| compound | space group | case | method | result |
|---|---|---|---|---|
| CsRbCdI4 | P21/m | (10-2) surface | ML-r²SCAN+rVV10 | ionization potential (IP) 5.74 eV |
| (I6H12S10)Cl2 | P-1 | - | ML-r²SCAN+rVV10 | hole effective mass 1.64 mₑ |